Neural-network predictions for known or invented materials (not calculations).

ML-r2SCAN+rVV10 run on glassy Zn0.58Hf0.36Sn0.06O1.42 (remark: a learned potential made the glass) finished: avg. bond length = 2.044 Å
ML-r2SCAN with HSE06 band edges run on LuPO4 (lutetium orthophosphate) (C2/c, no. 15), Lu self-interstitial (Lu(i)), in the growth that favours it most (remark: further charges may be stable) finished: E_f(q = 0, EF = E_VBM) = 8.52 eV